Surrogate-model predictions for known or invented materials

| compound | symmetry | functional | E_f [eV per atom] |
|---|---|---|---|
| orthorhombic Ba4Ca4As2S5 | Cmc21 | ML-r2SCAN+rVV10 | -2.09 |
| cubic VNi3Pd3 | Fm-3m | ML-r²SCAN | -0.08 |
| Y5Ir4Ag | P4/mmm | ML-r²SCAN | -0.78 |
| rhombohedral Sr3Pt2O9 | R-3c | ML-r²SCAN | -1.65 |